Rough figures, taken from calculations and perturbed at random.

Going by approximate HSE06, the complex binding energy (energy cost of separating the pair) for neutral defects for the H-Zn pair (Hᵢ–Zn_Si) in Si should be about 2.09 eV.
We report the approximate HSE06 complex binding energy (energy cost of separating the pair) for neutral defects for the vacancy-Sb pair (V_O–Sb_Ge) in rutile GeO₂ as about 0.7 eV.
Applied to Lu on Hf's site next to S on O's site in monoclinic HfO2 (P21/c) (remark: a level of Lu_Hf–S_O may be missing), approximate HSE06 gives the complex binding energy (energy cost of separating the pair) for neutral defects as 1.57 eV.
The approximate HSE06 value of the complex binding energy (energy cost of separating the pair) for neutral defects for vanadium incorporated on the Si sublattice complexed with Be incorporated on the Si sublattice in 4H-CSi (P6₃mc, hexagonal) is about 1.52 eV.
Question: For the N-In pair (Nᵢ–In_Ga) in gallium nitride GaN, what is the complex binding energy (energy cost of separating the pair) for neutral defects in approximate HSE06? Answer: 0.34 eV.
Note that the approximate HSE06 complex binding energy (energy cost of separating the pair) for neutral defects for Si on Al's site next to Si on Al's site in zinc-blende AlAs (F-43m) is about 1.02 eV.
Question: For the S-Be pair (S_N–Be_Al) in aluminum nitride AlN, what is the complex binding energy (energy cost of separating the pair) for neutral defects in approximate HSE06? Answer: about 5.78 eV.
